Surrogate-model predictions

According to surrogate HSE06, F on O's site next to interstitial vanadium (V, which isn't a vacancy) in HfSiO4 [I41/amd] has a binding energy Eb (isolated defects minus complex) for (F_O–vanadium_i)^{+3} formed from F_O^{+1} + vanadium_i^{+2} of -0.73 eV.
According to ML-estimated HSE06, the (P_Hf + Va_O) complex in m-HfO2 has a binding energy Eb (isolated defects minus complex) for (P_Hf–Va_O)^{-2} formed from P_Hf^{-2} + Va_O^{0} of 1.68 eV.
At the ML-estimated HSE06 level, the (Sn_Zr + F_i) complex in m-O2Zr shows a binding energy Eb (isolated defects minus complex) for (Sn_Zr–F_i)^{-1} formed from Sn_Zr^{0} + F_i^{-1} of 0.09 eV.
At the ML-HSE06 level, a complex of Ga at the B position and interstitial vanadium in cubic AsB shows a binding energy Eb (isolated defects minus complex) for Fermi level at the valence band maximum of 0.21 eV.